Surrogate-model predictions

{"formula": "Fm-3m calcium(100) with a Fm-3m Co2FeAl(110) overlayer", "xc": "surrogate r2SCAN+rVV10", "ideal work of separation (W_sep) [J/m2]": 2.37}
{"formula": "P2_1/c TlAsS2(001) with a P-6m2 molybdenum monocarbide (10-10) overlayer", "xc": "surrogate r2SCAN+rVV10", "remark": "this method failed a lab check: work of separation", "ideal work of separation (W_sep) [J/m2]": 0.68}
{"formula": "Fd-3m LiZn(100) with a Cmcm tantalum monoboride (010) overlayer", "xc": "surrogate r2SCAN+rVV10", "ideal work of separation (W_sep) [J/m2]": 3.23}
{"formula": "R-3c chromia(01-12) with a Pm-3m NbIr3(111) overlayer", "xc": "surrogate r2SCAN+rVV10", "remark": "this method failed a lab check: work of separation", "ideal work of separation (W_sep) [J/m2]": 2.62}
{"formula": "I4/m Nb21S8(100) with a Pm-3m FeNi3(100) overlayer", "xc": "surrogate r2SCAN+rVV10", "ideal work of separation (W_sep) [J/m2]": 4.08}
{"formula": "R-3m RbPrSe2(0001) with a Pmc2_1 ScAlN2(010) [wurtzite (10-10)] overlayer", "xc": "surrogate r2SCAN+rVV10", "ideal work of separation (W_sep) [J/m2]": 0.48}
{"formula": "P6422 TaSi2(10-10) on Fm-3m PtIn2(111)", "xc": "surrogate r2SCAN+rVV10", "ideal work of separation (W_sep) [J/m2]": 2.07}
{"formula": "P6/mmm titanium diboride (10-12) with an Im-3m tantalum(111) overlayer", "xc": "surrogate r2SCAN+rVV10", "ideal work of separation (W_sep) [J/m2]": 5.27}
{"formula": "Cu3Au(111) on CaTiO3(100) (orthorhombic perovskite structure)", "xc": "surrogate r2SCAN+rVV10", "remark": "this method failed a lab check: a work of adhesion's change between two substrates", "separation work [J/m2]": 0.83}
{"formula": "Fm-3m iridium(110) with a P6_3/mmc nickel antimonide (0001) overlayer", "xc": "surrogate r2SCAN+rVV10", "ideal work of separation (W_sep) [J/m2]": 4.43}
{"formula": "F-43m beryllium selenide (100) with a Pnma nickel germanide (001) overlayer", "xc": "surrogate r2SCAN+rVV10", "remark": "this method failed a lab check: work of separation", "ideal work of separation (W_sep) [J/m2]": 1.17}
{"formula": "Fm-3m Ag(100) on Cmcm NiB(111)", "xc": "surrogate r2SCAN+rVV10", "ideal work of separation (W_sep) [J/m2]": 2.31}
{"formula": "Pnma GaO2H(100) with a Fm-3m zirconium carbide (100) overlayer", "xc": "surrogate r2SCAN+rVV10", "remark": "this method failed a lab check: work of separation", "ideal work of separation (W_sep) [J/m2]": 0.71}
{"formula": "P4/mmm iron palladium (001) with a P6/mmm CoSn(20-21) overlayer", "xc": "surrogate r2SCAN+rVV10", "ideal work of separation (W_sep) [J/m2]": 3.6}
{"formula": "Fddd RuGa2(010) with a P6_3/mmc SrCuAs(0001) overlayer", "xc": "surrogate r2SCAN+rVV10", "ideal work of separation (W_sep) [J/m2]": 1.34}
{"formula": "Pm-3m HoTl(111) with an I4/mcm titanium diantimonide (112) overlayer", "xc": "surrogate r2SCAN+rVV10", "ideal work of separation (W_sep) [J/m2]": 2.31}